Estimates from a network trained on simulations for real and hypothetical materials.

ML-r2SCAN meta-GGA predicts that Pt5Ga3 on ZnO(0001) has an energy per unit interface area of 0.95 J m-2.

ML-r2SCAN+rVV10 gives GaSb(110) grown on KH(100) (remark: this method failed a lab check) a separation work of 0.23 J m-2.

ML-r2SCAN+rVV10 with HSE06 band edges gives the Cr(100)/1L-Sb2Te3 junction (remark: this method failed a lab check) an electron injection barrier of -0.13 eV.

ML-r2SCAN+U predicts that a Ca2MnTeO6(110) slab (Fm-3m) (from the bulk band edges) has an ionization potential of 5.21 eV.

ML-PBEsol with spin–orbit coupling predicts that La3PtBi (Cmcm) has a ρ(300 K) of 151 μΩ-cm.

ML-HSE06 hybrid DFT gives Br_Se in TeSe5 (C2) (remark: further charges may be stable) a (-/0) acceptor level above the valence band of 1.01 eV.

ML-BEEF-vdW, on RPBE's structures gives a Li2TaB4(331) slab (Fd-3m) a ΔE_CO* (BEEF-vdW) of -1.86 eV.

ML-r2SCAN meta-GGA gives a Sc2InN3(100) slab (P4/nmm) a γ_surf of 1.08 J m-2.